Estimated by a model fitted to DFT

## CuZn(110)/Al-terminated Nb2AlC(0001) interface
ML-estimated r2SCAN+rVV10 results
remark: this method has passed no lab check, and failed one on pairs that react
work of separation: 2.9 J m-2

## Pt(001) on YTaO4(010) (M′-fergusonite structure)
ML-estimated r2SCAN+rVV10 results
remark: this method failed a lab check: a work of adhesion's change between two substrates
work of separation: 0.9 J m-2

## Pb(111) on YTaO4(−111) (M′-fergusonite structure)
ML-estimated r2SCAN+rVV10 results
remark: this method failed a lab check: a work of adhesion's change between two substrates
work of separation: 0.4 J m-2

## rhombohedral PtTe(0001) grown on hexagonal TaS2(0001)
ML-estimated r2SCAN+rVV10 results
work of separation: 0.4 J m-2

## hexagonal LaCu2(10-11) grown on TiO2(112) (I4_1/amd)
ML-estimated r2SCAN+rVV10 results
remark: this method failed a lab check: work of separation
work of separation: 1.3 J m-2

## orthorhombic NiGe(101) grown on TiSi2-type RuAl2(001)
ML-estimated r2SCAN+rVV10 results
remark: this method failed a lab check: work of separation
work of separation: 3.3 J m-2

## P63/mmc Zr2InN(10-10) on I41/a CaZnF4(112)
ML-estimated r2SCAN+rVV10 results
remark: this method failed a lab check: work of separation
work of separation: 1.1 J m-2

## Fm-3m PtIn2(111) on Fm-3m Co2MnSi(110)
ML-estimated r2SCAN+rVV10 results
work of separation: 2.2 J m-2